Surrogate-model predictions

We ran estimated HSE06 on N on F's site next to N on F's site in fluorite CaF2 and found that its charge-conserving binding energy for N_F(+1) + N_F(+2) → N_F–N_F(+3) is 2.78 eV.

We ran ML-predicted HSE06 on the Ca_La-Ge_La pair in hexagonal La2O3 and found that its binding energy, neutral complex from neutral partners is 3.7 eV.

We ran ML-estimated HSE06 on one Se atom in place of a host N atom immediately neighbouring Mg occupying one Si site in β-Si3N4 (P63/m) and found that its binding energy of the complex formed via Mg_Si(-1) + Se_N(+1) → Mg_Si–Se_N(0) is 1.34 eV.

When a B atom occupying a N site paired with a Cl_N substitution in hexagonal BN is calculated with ML-HSE06, the neutral binding energy is 3.56 eV.

When Ga on P's site next to P on In's site in zinc-blende InP (F-43m) is calculated with surrogate HSE06, the defect-pair binding energy for Ga_P(-1) + P_In(+1) → Ga_P–P_In(0) is 2.19 eV.

When La occupying one Ga site next to an extra Fe atom between lattice sites in zinc-blende GaP is calculated with ML-predicted HSE06, the binding energy in the neutral charge state is 0.19 eV.

When the Fe_Y-Zr_Y complex in cubic Y2O3 is calculated with surrogate HSE06, the binding energy (positive if they attract) (Fe_Y(0) + Zr_Y(+1) → Fe_Y–Zr_Y(+1)) is 0.13 eV.

When the Cl_O-F_O complex in quartz-type GeO2 is calculated with estimated HSE06, the defect-pair binding energy for Cl_O(+1) + F_O(+1) → Cl_O–F_O(+2) is -0.3 eV.

When B on Si's site next to interstitial K in silicon is calculated with ML-predicted HSE06, the binding energy of the neutral pair is 1.49 eV.

When the C-on-Si substitution as a nearest neighbour of one Ga atom in place of a host Ge atom in zinc-blende SiGe (F-43m) (an ordered alloy) is calculated with ML-predicted HSE06, the binding energy, neutral complex from neutral partners is 0.24 eV.

When the S_C-Cl_i complex in 3C-SiC (F-43m) is calculated with estimated HSE06, the complex binding energy, S_C(+2) + Cl_i(+1) → S_C–Cl_i(+3) is -1.2 eV.

When a Cu interstitial beside Ti at a Hf site in monoclinic HfO2 (P21/c) is calculated with estimated HSE06, the energy released by the reaction Ti_Hf(-2) + Cu_i(-1) → Ti_Hf–Cu_i(-3) is -0.08 eV.

When a complex of a Ti atom occupying an In site and a Fe atom at an interstitial site in bixbyite In2O3 (Ia-3) is calculated with ML-estimated HSE06, the binding energy of the complex formed via Ti_In(+1) + Fe_i(+1) → Ti_In–Fe_i(+2) is -0.27 eV.

When the S_O-Se_O complex in cubic Sc2O3 is calculated with ML-HSE06, the fixed-charge binding energy (q = 0) is 0.34 eV.

When a single Hf vacancy with one Sn atom in place of a host Si atom as its nearest neighbour in hafnon, HfSiO4 is calculated with surrogate HSE06, the energy gain upon Sn_Si(0) + v_Hf(0) → Sn_Si–v_Hf(0) is 1.1 eV.

When the Si_Ge-Sn_Ge complex in diamond-cubic Ge (Fd-3m) is calculated with surrogate HSE06, the complex binding energy for total charge 0 is 0.01 eV.